A fitted model's guesses for known or invented materials (not simulated directly):

ML-r2SCAN run on Ra4Pt5Cd (C2/m) finished: predicted band gap = 0.0 eV
an ML model of the study of adsorption in HSE06+D4 (starting from r2SCAN's structures) run on Sc4GaN2 (Cmcm), (1 1 0) face finished: adsorption energy of OH by HSE06+D4 = -2.9 eV
ML-r2SCAN run on Sc3Ru3Ge2Ga (P-62m), (10-10) face finished: work function = 3.8 eV
ML-r2SCAN+rVV10 run on 1L PdS2/Tl(10-10) finished: unrelaxed work of separation = 0.5 J/m²
ML-r2SCAN and HSE06 run on Nd3BeScS7 (P63) finished: static permittivity = 17
ML-r2SCAN+rVV10 run on Mg2SnAs2 (P-3m1) finished: energy of formation = -0.5 eV per atom
an ML model of the study of a defect (r2SCAN+rVV10, against HSE06's band edges) run on NaLi2LaBi2 (P-3m1), H_{i} defect (remark: further charges may be stable) finished: defect's formation energy in mid-gap, under the growth that favours it = 1.0 eV
ML-r2SCAN+rVV10 with HSE06 band edges run on zircon-type YVO4(110)/cubic KHgF3(100), lattice match 2 finished: valence offset (film less substrate) = -0.4 eV
ML-DD-RSH-CAM run on Ge(SO3)2 (P21/c), V_{O} defect (remark: further charges may be stable) finished: transition level above valence band (0/-1) = 5.6 eV
ML-r2SCAN+rVV10 run on amorphous Se-Te-Ag (15 at.% Te and 8 at.% Ag, balance Se) (remark: a learned potential made the glass) finished: density = 5.0 g/cm³
ML-r2SCAN with HSE06 band edges run on CuS/GaN(0001) Schottky contact (remark: this method failed a lab check) finished: electron barrier = 0.6 eV
ML-HSE06 run on Cs2ZnRu(CN)6 (Fm-3m) finished: predicted band gap = 5.8 eV
ML-HSE06 + spin-orbit coupling run on ZnSe/Al0.75Ga0.25As0.9375Sb0.0625 on ZnSe0.3125Te0.6875(110) (remark: this method failed a lab check) finished: electron barrier from the first layer into the second = 0.5 eV
ML-r2SCAN with HSE06 band edges run on Yb3Ge5/BP(001) Schottky contact (remark: this method failed a lab check) finished: electron barrier = 0.9 eV
ML-r2SCAN run on Zn2HgSe2Br2 (P-4m2) finished: mean electron mass = 0.20 electron masses
ML-r2SCAN run on Y5Te4Ir4Pd2Rh2 (P-4m2), (001) surface finished: adsorption energy of O by r2SCAN = -0.3 eV
ML-r2SCAN+rVV10 run on amorphous Si79Y14Zr7 oxynitride with 62% N (remark: a learned potential made the glass) finished: formation energy = -1.9 eV/atom
ML-r2SCAN run on amorphous Nb-B-Ga (14 at.% B and 4 at.% Ga, balance Nb) (remark: a learned potential made the glass) finished: density = 7.9 g/cm³
ML-r2SCAN+rVV10 with HSE06 band edges run on monolayer SnO on Al(110) (remark: this method failed a lab check) finished: electron barrier = 1.6 eV
ML-r2SCAN+rVV10 run on ordered SnTe0.5Se0.5 (P21/c), (0 1 0) face finished: ionization potential = 4.6 eV
ML-r2SCAN run on Zn3BeSi2O8 (R3), (02-21) face, from the bulk band edges finished: ionization potential = 7.8 eV
ML-r2SCAN run on ordered Rb1.5Na0.5NbAsO6 (C2), (2 1 0) face finished: surface energy = 0.7 J/m²
ML-r2SCAN+rVV10 with HSE06 band edges run on CsAsS2 (Pbca), S_{i} defect, in the growth environment that most promotes this defect (remark: further charges may be stable) finished: formation energy with Fermi level in mid gap = 0.6 eV
ML-r2SCAN run on Ru3Ga on a-SiO2 (remark: a learned potential made the glass) finished: unrelaxed work of separation = 0.5 J/m²